Estimates for ideal, clean interfaces

ErMg(111) deposited on BaMg2Sb2(0001) by ML-estimated r2SCAN+rVV10 (remark: this method failed a lab check: work of separation) → ideal work of separation 1.5 J/m²
Ni3S2(10-11) deposited on NbSe2(0001) by ML-estimated r2SCAN+rVV10 → ideal work of separation 0.6 J/m²
SrRuO3(100) deposited on CuGaSe2(110) by ML-estimated r2SCAN+rVV10 (remark: this method failed a lab check: work of separation) → ideal work of separation 1.4 J/m²
Mg2Sn(111) deposited on GaAs(111)A by ML-estimated r2SCAN+rVV10 → ideal work of separation 1.1 J/m²
LaPt2(110) deposited on Sb2S3(100) by ML-estimated r2SCAN+rVV10 (remark: this method failed a lab check: work of separation) → ideal work of separation 1.7 J/m²
hexagonal Co(10-10) deposited on Ba5Nb4O15(0001) by ML-estimated r2SCAN+rVV10 (remark: this method failed a lab check: work of separation) → ideal work of separation 0.7 J/m²
AuZn(111) deposited on Ti(10-11) by ML-estimated r2SCAN+rVV10 → ideal work of separation 3.6 J/m²
trigonal La2O3(01-11) deposited on CuBr(111)A by ML-estimated r2SCAN+rVV10 → ideal work of separation 0.8 J/m²